Q: What does ML-HSE06 give for an orthorhombic FeBaSi4O10(011) slab in #18 (from the bulk band edges)?
A: The E_vac − E_VBM is 5.8 eV.

Q: What does ML-r2SCAN give for an orthorhombic Mo2YLaN6(001) slab in #60 (from the bulk band edges)?
A: The E_vac − E_VBM is 5.9 eV.